Output of a DFT surrogate for possibly hypothetical materials:

| Crystal | Space group | System | Functional | Remark | Result |
|---|---|---|---|---|---|
| CaSiO₃ | Pm3̄m | - | ML-r2SCANh | without LO-TO splitting | top zone-centre optical mode 723 1/cm |
| YbMgGa4 | P-6m2 | Mg and Ga on each other's sites, charge: 0 | ML-r²SCAN | - | site-exchange energy for two neighboring atoms 0.77 eV |
| melt-quenched amorphous Ga–Ti–O (32.6 at.% Ga, 6.2 at.% Ti and 61.2 at.% O) | - | - | ML-r²SCAN | a learned potential made the glass | formation energy -2.39 eV/atom |
| Na₂In₃ZrTe₆ | R3̄m | neutral Te vacancy defect, Te-rich | ML-r2SCAN+rVV10 | - | formation enthalpy 1.79 eV |
| melt-quenched amorphous Sn–Zn–In–O (18.7 at.% Sn, 13.2 at.% Zn, 7 at.% In and 61.1 at.% O) | - | - | ML-r2SCAN with HSE06's shift | a learned potential made the glass; this method failed a lab check | estimated optical gap E_opt from Tauc extrapolation 2.12 eV |
| ThCo₂Sn₃Ge₃ (151) surface | Fdd2 | - | ML-r²SCAN | - | r2SCAN-calculated adsorption energy E_ads for H₂O -0.89 eV |
| Cd₃Te₂S | Cmc2₁ | - | ML-HSE | - | estimated energy gap 1.66 eV |
| MgCu2O2 | I4/mmm | - | ML-r²SCAN | - | total (electronic + ionic) dielectric constant 11.6 |
| Te₇O₆F₃₀ | P1̄ | - | ML-r2SCAN+rVV10 | - | B0 17.3 GPa |
| ZnSe (110)/Ta₂Se interface | - | - | ML-r2SCAN with HSE06 band edges | this method failed a lab check | φBn 0.85 eV |
| SrCo2Sb12H14 | Cm | - | ML-r²SCAN | without LO-TO splitting | top zone-centre optical mode 2359 1/cm |
| bilayer VAgP2S6 | - | - | ML-r2SCAN+rVV10 | this method failed a lab check | separation energy per unit area 0.249 J/m2 |